Output of a DFT surrogate for known or invented materials:

With ML-DFT (r2SCAN), we obtain for a-SiO2/a-HfO2 (oxide layer: 75% Gd + 25% Pa) (remark: a learned potential made the glass; this method failed a lab check; the HfO2 is largely crystalline) a threshold-voltage change (ΔVTH) of -0.304 V.

With ML-DFT (r2SCAN), we obtain for the (111) facet of Au3Ag in Pm-3m a surface energy σ of 0.88 J/m2.

Calculations on the a-Al2O3/crystalline Nb3HfC4 interface, with 4.5 interfacial O atoms per nm² with ML-DFT (r2SCAN) (remark: a learned potential made the glass; this method failed a lab check) yield an effective work function of 4.06 eV.

Calculations on a selenium monovacancy (V_Se) in ordered Mg0.75Cd0.25Se in P-43m with ML-DD-RSH-CAM (remark: further charges may be stable) yield an ε(0/1−) − Ev of 3.91 eV.

With ML-DFT (r2SCAN), we obtain for chalcopyrite ZnSiN2 a high-frequency dielectric constant ε∞ (r2SCAN) of 4.83.

Calculations on Rh(111) in contact with rock salt-structured HfN(110) with ML-r2SCAN+rVV10 (remark: this method failed a lab check) yield a work of separation (WoS) of 4.51 J/m2.

With ML-r2SCAN with HSE06 band edges, we obtain for a VSi2 contact to AlGaN2(10-10) (remark: this method failed a lab check) an n-type Schottky barrier height of 1.43 eV.

With an ML model of a dielectric-dependent hybrid with spin–orbit coupling, we obtain for β-AlGaO3/β-Al0.75In0.5Ga0.75O3 on β-Al0.25Ga1.75O3(−201) (remark: this method failed a lab check) a conduction band step from β-AlGaO3 to β-Al0.75In0.5Ga0.75O3 of -0.70 eV.